# ML estimates for possibly hypothetical materials

compound; space group; case; functional; remark; result
manganese gallium boride MnGaB; Pmma, no. 51; (012) slab; ML-DFT (r2SCAN); -; electron work function 4.56 eV
Al4CdAs4S; R3m, no. 160; neutral cadmium vacancy defect, Cd-rich growth conditions; ML-r²SCAN+rVV10; -; defect formation energy 2.85 eV
hafnium magnesium carbide Hf3MgC; P3m1, no. 156; (0001) slab; ML-DFT (PBEsol); -; electron work function 4.27 eV
amorphous In26Te14Se36S24; -; -; ML-DFT (r2SCAN); a learned potential made the glass; static k value 19.7
silver magnesium fluoride AgMgF6; R-3, no. 148; -; ML-r²SCAN and HSE06; -; optical permittivity ε_opt 3.27
cubic BaSe(100) deposited on cubic Si(100); -; -; ML-r²SCAN+rVV10 with HSE06 band edges; -; valence band offset (BaSe relative to Si) -1.60 eV
amorphous HfO2 with a crystalline Cr3TaN4 metal gate; -; -; ML-DFT (r2SCAN); a learned potential made the glass; unrelaxed work of adhesion 2.14 J/m2
Au(111)/ScPO4(100); -; -; ML-r²SCAN+rVV10 with HSE06 band edges; -; barrier height Φ_Bn 2.59 eV